Output of a DFT surrogate for real and hypothetical materials:

ML-r²SCAN+rVV10 run on Ga3Te4 [P-43m], neutral V(Ga), Ga-rich finished: defect formation enthalpy ΔH_f = -0.33 eV